Learned estimates of DFT results for real and hypothetical materials:

When the interface of InAs0.375P0.625 with Al0.5625Ga0.4375Sb, (001) orientation, at the in-plane lattice constant of In0.75Al0.25As is calculated with ML-HSE06 + spin-orbit coupling (remark: this method failed a lab check), the VBO (InAs0.375P0.625 − Al0.5625Ga0.4375Sb) is -0.8 eV.
When In0.6875Al0.3125As/AlAs0.8125P0.1875 on AlAs0.875Sb0.125(001) is calculated with ML-HSE06 + spin-orbit coupling (remark: this method failed a lab check), the VBO (In0.6875Al0.3125As − AlAs0.8125P0.1875) is 0.6 eV.